Surrogate-model predictions

alpha-Al2O3, (Mn_Al–Si_Al) defect complex | surrogate DFT-HSE06 (remark: shallow levels aren't counted) | charge-state transition level (3+/2+) under the CBM: 7.77 eV
3C-SiC, (Be_C–O_C) defect complex | ML-predicted DFT-HSE06 (remark: shallow levels aren't counted) | charge-state transition level (+/0) referenced to the VBM: 0.61 eV
monoclinic ZrO2 in P21/c, (Ga_Zr–Ni_i) defect complex | estimated DFT-HSE06 (remark: shallow levels aren't counted) | charge-state transition level (2-/3-) referenced to the VBM: 5.19 eV